{"compound": "KInBr4", "space_group": "P21/c", "method": "ML-r²SCAN", "non-SOC r2SCAN band gap [eV]": 3.5}
{"compound": "radium calcium sulfide (RaCa3S4)", "space_group": "P-42_1m", "method": "ML-r²SCAN", "non-SOC r2SCAN band gap [eV]": 2.7}
{"compound": "C28H28P6", "space_group": "P-1", "method": "ML-r²SCAN", "non-SOC r2SCAN band gap [eV]": 3.2}
{"compound": "CsLiSiF6", "space_group": "P312", "method": "ML-r²SCAN", "non-SOC r2SCAN band gap [eV]": 8.1}
{"compound": "rubidium potassium silver sulfide (RbKAg2S2)", "space_group": "P4mm", "method": "ML-r²SCAN", "non-SOC r2SCAN band gap [eV]": 1.5}
{"compound": "Na2Co(MoO4)(OH)", "space_group": "P21/c", "method": "ML-r²SCAN", "non-SOC r2SCAN band gap [eV]": 1.8}
{"compound": "mercury rhodium oxide (HgRhO2)", "space_group": "R-3m", "method": "ML-r²SCAN", "non-SOC r2SCAN band gap [eV]": 0.3}
{"compound": "NaSr3LiMgBr10", "space_group": "Amm2", "method": "ML-r²SCAN", "non-SOC r2SCAN band gap [eV]": 4.7}
{"compound": "rubidium ytterbium bromide (Rb2YbBr4)", "space_group": "I4/mmm", "method": "ML-r²SCAN", "non-SOC r2SCAN band gap [eV]": 0.6}
{"compound": "SrHf4(AsO4)6", "space_group": "R-3", "method": "ML-r²SCAN", "non-SOC r2SCAN band gap [eV]": 5.3}
{"compound": "magnesium mercury fluoride (Mg2HgF6)", "space_group": "P4_2/mnm", "method": "ML-r²SCAN", "non-SOC r2SCAN band gap [eV]": 3.6}
{"compound": "Mg2H2IBr", "space_group": "C2", "method": "ML-r²SCAN", "non-SOC r2SCAN band gap [eV]": 4.4}
{"compound": "S16H21GaClN", "space_group": "P-1", "method": "ML-r²SCAN", "non-SOC r2SCAN band gap [eV]": 3.4}
{"compound": "BaGeF6", "space_group": "P2/c", "method": "ML-r²SCAN", "non-SOC r2SCAN band gap [eV]": 7.1}
{"compound": "Si3O4N2H2", "space_group": "I-42m", "method": "ML-r²SCAN", "non-SOC r2SCAN band gap [eV]": 5.4}
{"compound": "CaPbGeCl6", "space_group": "P42nm", "method": "ML-r²SCAN", "non-SOC r2SCAN band gap [eV]": 3.7}
{"compound": "FrIrTeO6", "space_group": "C222_1", "method": "ML-r²SCAN", "non-SOC r2SCAN band gap [eV]": 0.5}
{"compound": "C11H12ClPO3", "space_group": "P-1", "method": "ML-r²SCAN", "non-SOC r2SCAN band gap [eV]": 3.8}
{"compound": "barium lead oxide (Ba3Pb2O7)", "space_group": "P4_2/mnm", "method": "ML-r²SCAN", "non-SOC r2SCAN band gap [eV]": 0.7}
{"compound": "Si16H22N2O5", "space_group": "P1", "method": "ML-r²SCAN", "non-SOC r2SCAN band gap [eV]": 3.0}
{"compound": "BaHfSeS2", "space_group": "P4/mmm", "method": "ML-r²SCAN", "non-SOC r2SCAN band gap [eV]": 0.8}
{"compound": "Tl2Cu(SeO3)2", "space_group": "C2/m", "method": "ML-r²SCAN", "non-SOC r2SCAN band gap [eV]": 1.2}
{"compound": "cesium thallium mercury bromide (Cs3TlHg2Br8)", "space_group": "Pccn", "method": "ML-r²SCAN", "non-SOC r2SCAN band gap [eV]": 2.4}
{"compound": "SrY2Se4", "space_group": "Cmcm", "method": "ML-r²SCAN", "non-SOC r2SCAN band gap [eV]": 1.4}